# Estimates from a network trained on simulations for known or invented materials (not first-principles results)

At the ML-r2SCAN shifted to the HSE06 gap level, RaCl$_{2}$F$_{8}$ (C2, no. 5) shows a predicted onset above band gap of 0.12 eV.